# Learned estimates of DFT results

Crystal	Space group	Case	Functional	Remark	Result
NaHf₂(AsO₄)₃	R3̄c	F dopant on an O site, defect formation energy minimized over growth conditions	ML-r2SCAN with HSE06 band edges	further charges may be stable	formation energy (EF = Eg/2) 1.17 eV
NaSiAsTe	Pca2₁	Si interstitial, defect formation energy minimized over growth conditions	ML-r2SCAN+rVV10 with HSE06 band edges	further charges may be stable	formation energy (EF = Eg/2) 2.39 eV
copper cadmium germanium sulfide	Pmn2₁	H at an interstitial site	an ML model of the study of a defect (r2SCAN, against HSE06's band edges)	further charges may be stable	ΔEf of the defect at midgap under optimal growth conditions for its formation 1.74 eV
CsLiPbS2	C2/m	interstitial S, in the growth that favours it most	ML-r2SCAN+rVV10 with HSE06 band edges	further charges may be stable	formation energy (EF = Eg/2) 0.82 eV
LiSbF6	R-3	As on Sb's site, in the growth that favours it most	ML-r2SCAN with HSE06 band edges	further charges may be stable	formation energy (EF = Eg/2) -0.12 eV
Ca2AlGeP	P21/m	In on P's site, in the growth that favours it most	ML-r2SCAN with HSE06 band edges	further charges may be stable	formation energy (EF = Eg/2) 1.64 eV
Al₂GeTe	I4̄2d	Li dopant on an Al site	an ML model of the study of a defect (r2SCAN, against HSE06's band edges)	further charges may be stable	ΔEf of the defect at midgap under optimal growth conditions for its formation 1.83 eV
Cu₂HgSiTe₃S	Cm	H at an interstitial site, defect formation energy minimized over growth conditions	ML-r2SCAN+rVV10 with HSE06 band edges	further charges may be stable	formation energy (EF = Eg/2) 1.60 eV